Machine-learning estimates, not calculations

Task: estimate the ML-estimated r2SCAN+rVV10 result for hexagonal Sr(10-11) on cementite-type Cr3C(001).
Answer: interface separation energy 2.36 J m⁻²

Q: What does ML-estimated r2SCAN+rVV10 give for cubic Pd13Te3(111) on rhombohedral MoB2(10-14)?
A: The interface separation energy is 3.1 J m⁻².

Q: What does ML-estimated r2SCAN+rVV10 give for B2 PrCd(100) on monoclinic Cu6Sn5(001)?
A: The interface separation energy is 2.54 J m⁻².

Q: What does ML-estimated r2SCAN+rVV10 give for hexagonal Zn(10-10) on chalcopyrite AgInTe2(110) (remark: this method failed a lab check: work of separation)?
A: The interface separation energy is 0.64 J m⁻².

Q: What does ML-estimated r2SCAN+rVV10 give for tetragonal MoSi2(001) on monoclinic Ta2Te3(20-1)?
A: The interface separation energy is 0.76 J m⁻².

Task: estimate the ML-estimated r2SCAN+rVV10 result for high-temperature BaSiO3(001) on rhombohedral MgB9N(0001).
Answer: interface separation energy 1.26 J m⁻²

Q: What does ML-estimated r2SCAN+rVV10 give for TiN(001) bonded to AlF3(10−10) (rhombohedral trifluoride structure) (remark: this method failed a lab check: a work of adhesion's change between two substrates)?
A: The work of interfacial separation per unit area is 0.45 J m⁻².

Q: What does ML-estimated r2SCAN+rVV10 give for rhombohedral KSmS2(10-14) on tetragonal CuBSe2(101)?
A: The interface separation energy is 0.66 J m⁻².

Q: What does ML-estimated r2SCAN+rVV10 give for cubic AuZn(111) on hexagonal Hf5Ge3(0001)?
A: The interface separation energy is 3.56 J m⁻².

Q: What does ML-estimated r2SCAN+rVV10 give for hexagonal KSnAs(10-10) on cubic KZnF3(100)?
A: The interface separation energy is 0.69 J m⁻².

Q: What does ML-estimated r2SCAN+rVV10 give for rhombohedral MnTiO3(0001) on rhombohedral CaCO3(0001)?
A: The interface separation energy is 1.22 J m⁻².

Q: What does ML-estimated r2SCAN+rVV10 give for MgCu2-type ZrW2(110) on α-Ti3AlC2(0001)?
A: The interface separation energy is 4.3 J m⁻².

Task: estimate the ML-estimated r2SCAN+rVV10 result for cubic RuAl(110) on rosiaite-type PbSb2O6(10-11) (remark: this method failed a lab check: work of separation).
Answer: interface separation energy 2.21 J m⁻²

Q: What does ML-estimated r2SCAN+rVV10 give for P4/mbm V3B2(100) on Pnma NdRhO3(011) (remark: this method failed a lab check: work of separation)?
A: The interface separation energy is 4.91 J m⁻².

Q: What does ML-estimated r2SCAN+rVV10 give for I4/m Ta4N5(100) on P63/mmc NiAs(10-11)?
A: The interface separation energy is 2.33 J m⁻².

Q: What does ML-estimated r2SCAN+rVV10 give for cubic YB6(111) on face-centered cubic Au(111)?
A: The interface separation energy is 1.97 J m⁻².